{"formula": "tetragonal Sb₂O₃", "sg": "P4̄2₁c, no. 114", "xc": "ML-DFT-r2SCAN", "refractive index": 2.20}
{"formula": "hexagonal Y₂O₂(CS₂)", "sg": "P6₃/mmc, no. 194", "xc": "ML-DFT-r2SCAN", "refractive index": 2.18}